Estimated by a model fitted to DFT

Ti(0001) in contact with ZrC(001) was studied in ML-estimated r2SCAN+rVV10 (remark: this method has passed no lab check, and failed one on pairs that react), where its interfacial work of separation equals 3.5 J m-2.

the Mo(110)/BaF2(110) interface was studied in ML-estimated r2SCAN+rVV10 (remark: this method failed a lab check: work of separation), where its interfacial work of separation equals 0.6 J m-2.

Within ML-estimated r2SCAN+rVV10, the hexagonal CdS(10-10)/CrGeTe3(0001) interface is found to have an interfacial work of separation of 0.3 J m-2.

the Ta2AlC(0001)/RbDyS2(0001) interface was studied in ML-estimated r2SCAN+rVV10 (remark: this method failed a lab check: work of separation), where its interfacial work of separation equals 0.4 J m-2.